These calculated values have been blurred a little, so none is exact.

Evaluating the interface segregation energy E_seg with respect to bulk Si for Si₀.₇₅Ge₀.₂₅ on (110) Si with Te substitution for either Ge or Si at the interface (0.6×10¹⁴ per cm²) (remark: the alloy is an ordered stand-in) with approximate DFT (r2SCAN) gives -0.02 eV.
In the approximate DFT (r2SCAN) description of Si₀.₇₅Ge₀.₂₅ on (001) Si with Al substitution for either Ge or Si at the interface (1.69×10¹⁴ per cm²) (remark: the alloy is an ordered stand-in), the E_seg (relative to bulk Si₀.₇₅Ge₀.₂₅) is 0.08 eV.
Q: What is the approximate DFT (r2SCAN) interface segregation energy E_seg with respect to bulk Si for Si₀.₇₅Ge₀.₂₅ on (110) Si with B substitution for either Ge or Si at the interface (1.19×10¹⁴ per cm²) (remark: the alloy is an ordered stand-in)? A: about -0.1 eV.
For boron substituted for aluminum or gallium at the interface between Al₀.₅Ga₀.₅As and the GaAs(001) substrate (1.56×10¹⁴ per cm²), we find the approximate hybrid DFT (HSE06) E_seg (relative to bulk Al₀.₅Ga₀.₅As) to be -0.04 eV.
Q: What is the approximate DFT (r2SCAN) E_seg (relative to bulk GaAs) for interstitial Cu at the GaAs/Ge(001) interface (0.78×10¹⁴ per cm²) (remark: another sort of site lies lower)? A: -0.3 eV.
At the approximate hybrid DFT (HSE06) level, the E_seg (relative to bulk Si₀.₇₅Ge₀.₂₅) for H as an interstitial at the interface of Si0.75Ge0.25 on Si(110) (1.19×10¹⁴ per cm²) (remark: the alloy is an ordered stand-in) is 0.0 eV.
At the approximate hybrid DFT (HSE06) level, the E_seg (relative to bulk AlAs) for Si in place of Al or Ga at the interface of AlAs on GaAs(001) (1.56×10¹⁴ per cm²) is -0.05 eV.
The E_seg (relative to bulk InP) for Mg in place of Ga or In at the interface of In0.5Ga0.5As on InP(001) (1.43×10¹⁴ per cm²), according to approximate hybrid DFT (HSE06), is about -0.15 eV.
In this work, the E_seg (relative to bulk In₀.₅Ga₀.₅As) for S in place of As at the interface of In0.5Al0.5As on In0.5Ga0.5As(001) (1.44×10¹⁴ per cm²) at the approximate DFT (r2SCAN) level is 0.03 eV.
[approximate DFT (r2SCAN)] The E_seg (relative to bulk GaP) for interstitial Br at the GaP/Si(001) interface (1.69×10¹⁴ per cm²) is -0.45 eV.
The predicted E_seg (relative to bulk Si₀.₅Ge₀.₅) for Si₀.₅Ge₀.₅ on (111) Si with Mg substitution for either Ge or Si at the interface (0.65×10¹⁴ per cm²) (remark: the alloy is an ordered stand-in), using approximate DFT (r2SCAN), is about 0.05 eV.
Approximate DFT (r2SCAN) predicts the E_seg (relative to bulk GaAs) for Fe in place of Ga or In at the interface of In0.5Ga0.5P on GaAs(001) (1.56×10¹⁴ per cm²) to be -0.17 eV.
Property: E_seg (relative to bulk InP); system: bismuth substituted for arsenic or phosphorus at the interface between In₀.₅Ga₀.₅As and the InP(001) substrate (0.72×10¹⁴ per cm²); approximate DFT (r2SCAN) value: about 0.03 eV.
Within the approximate hybrid DFT (HSE06) approximation, the E_seg (relative to bulk In₀.₅Al₀.₅As) for O in place of As or P at the interface of In0.5Al0.5As on InP(001) (1.43×10¹⁴ per cm²) takes the value 0.49 eV.
The approximate DFT (r2SCAN) number for the E_seg (relative to bulk GaAs) of boron substituted for gallium or indium at the interface between In₀.₂₅Ga₀.₇₅As and the GaAs(001) substrate (1.56×10¹⁴ per cm²) is about -0.17 eV.
The approximate DFT (r2SCAN) number for the E_seg (relative to bulk AlN) of manganese substituted for aluminum or gallium at the interface between AlN and the GaN(0001) substrate (2.85×10¹⁴ per cm²) (remark: a nearly equal site gives another shift) is about 0.0 eV.
For boron substituted for gallium or indium at the interface between In₀.₂₅Ga₀.₇₅N and the GaN(0001) substrate (2.85×10¹⁴ per cm²), we find the approximate hybrid DFT (HSE06) E_seg (relative to bulk In₀.₂₅Ga₀.₇₅N) to be about -0.2 eV.
